Estimates, from a fitted model

ML-estimated elastic modulus E [GPa]:
V0.83Ti0.17C0.88: 430
K2SiBr6: 16
Ti6Ba4C7N3 (Fm-3m, cubic): 160
Bi0.46Sb1.54S3: 43
Zr0.3Hf0.7C0.94: 430
Ti0.4Al0.6N: 380
Be13Ni: 260
Dy2Ni0.87Si2.655Ge0.295: 160